Values estimated by a neural network for materials that may not exist (not calculations):

At the ML-r2SCAN+rVV10 shifted to the HSE06 gap level, rubidium tetrachloroplatinate in #123 shows a refractive index at 589 nm (across c) of 1.74. At the ML-r2SCAN+U+rVV10 shifted to the HSE06 gap level, RbKRuCl6 in #149 shows a refractive index at 589 nm (across c) of 1.90. At the ML-r2SCAN shifted to the HSE06 gap level, SrBe2AsSb in I4mm shows a refractive index at 589 nm (across c) of 3.73. At the ML-r2SCAN+rVV10 shifted to the HSE06 gap level, KSi4Sn3SbSe15 in #156 shows a refractive index at 589 nm (across c) of 3.24. At the ML-r2SCAN shifted to the HSE06 gap level, Hf2Pt2GaSb in #122 shows a refractive index at 589 nm (across c) of 4.92. According to ML-r2SCAN shifted to the HSE06 gap, LaCaPO in R-3m has a refractive index at 589 nm (across c) of 2.89. At the ML-r2SCAN+rVV10 shifted to the HSE06 gap level, CsAuO2 in #127 shows a refractive index at 589 nm (across c) of 1.91. According to ML-r2SCAN+rVV10 shifted to the HSE06 gap, SrGaSb in P3m1 has a refractive index at 589 nm (across c) of 4.60.